According to ML-r²SCAN+rVV10 with HSE06 band edges, a film of zinc telluride (110) on cubic lead titanate (110) has a valence band lineup (ZnTe measured from PbTiO3) of 1.88 eV.
At the ML-r²SCAN+rVV10 with HSE06 band edges level, a film of indium antimonide (100) on KTbS2(10-14) (remark: 4f levels left out) shows a valence band lineup (InSb measured from KTbS2) of 2.18 eV.
According to ML-r²SCAN+rVV10 with HSE06 band edges, P-3m1 CaO2H2(0001) on F-43m HoAuSn(110) (remark: 4f levels left out) has a valence band lineup (CaO2H2 measured from HoAuSn) of -4.74 eV.
According to ML-r²SCAN+rVV10 with HSE06 band edges, Pa-3 RuSe2(100) on R-3m RbDyS2(11-20), fit 2 (remark: 4f levels left out) has a valence band lineup (RuSe2 measured from RbDyS2) of 0.48 eV.